Output of a DFT surrogate for known or invented materials

Crystal	Symmetry	Theory	Result
Li$_{3}$GaGeTe$_{5}$	P1	ML-r2SCAN meta-GGA	clamped-ion permittivity ε$_{∞}$ computed with the r2SCAN functional 6.71
Mg$_{5}$V$_{2}$O$_{10}$	P2$_{1}$/c	ML-HSE06, on the structure from r2SCAN+U	high-frequency dielectric constant ε$_{∞}$ 3.16
Zn$_{5}$Si$_{5}$As$_{4}$P$_{6}$	P2$_{1}$	ML-r2SCAN and r2SCAN+rVV10	high-frequency dielectric constant ε$_{∞}$ 10.0
InCdBr$_{4}$·4H$_{2}$O	P-1	ML-r2SCAN+rVV10 and HSE06	high-frequency dielectric constant ε$_{∞}$ 3.08
Sr$_{3}$Al$_{2}$O$_{6}$	I4/mmm	ML-r2SCAN meta-GGA	high-frequency dielectric constant ε$_{∞}$ 3.41
YVO$_{4}$	I4$_{1}$/a	ML-r2SCAN meta-GGA	high-frequency dielectric constant ε$_{∞}$ 4.64
Ni7MnO8	Fm-3m	ML-r2SCANh	high-frequency dielectric constant ε$_{∞}$ 5.23
LiNbO$_{3}$	R-3c	ML-HSE06 hybrid DFT	high-frequency dielectric constant ε$_{∞}$ 5.09
Bi$_{2}$InS$_{4}$I	C2/m	ML-HSE06 hybrid DFT	high-frequency dielectric constant ε$_{∞}$ 9.0
Rb$_{2}$Pd(CO$_{2}$)$_{2}$Cl$_{2}$	Cmce	ML-HSE06 hybrid DFT	high-frequency dielectric constant ε$_{∞}$ 2.68
CdZnPF	P4/nmm	ML-r2SCAN meta-GGA	high-frequency dielectric constant ε$_{∞}$ 7.36
ThTiMoO$_{7}$	I4$_{1}$/amd	ML-HSE06 hybrid DFT	high-frequency dielectric constant ε$_{∞}$ 3.81